1. cubic NiCoMnGe(331) slab (space group F-43m): ML-r2SCAN surface energy σ 1.92 J m-2
2. orthorhombic PdMo(021) slab (space group Cmcm): ML-r2SCAN surface energy σ 2.26 J m-2